Learned estimates of DFT results for materials that may not exist (not first-principles results):

| Crystal | Symmetry | Functional | Direction-averaged linear expansion coefficient α_L(300 K) computed with the r2SCAN functional [ppm/K] |
|---|---|---|---|
| Zn8Fe2O11 | P2 | ML-r2SCAN, quasi-harmonic to first order | 4.4 |